Estimates, from a fitted model

Columns: ML-estimated volume per atom [Å³ per atom]; ML-estimated bulk modulus [GPa]
SeH2C6Br2N2 | 15.35, 10.9
Hf3PbO7 | 13.15, 153
TbPdAs | 19.48, 107
Mo3Fe2Ca3H2O12 | 11.56, 107
CrKP3HO10 | 12.81, 43.9
Pr0.8Dy0.2Mg | 28.9, 37.7
BiKS6As2 | 25.0, 21.8
FeBaEuSiO6 | 13.10, 124